Estimates for ideal, clean interfaces

| Crystal | Method | Work of separation [J/m²] |
|---|---|---|
| LaH2 (110) grown on tetragonal YSi2 (103) | estimated r²SCAN+rVV10 | 1.3 |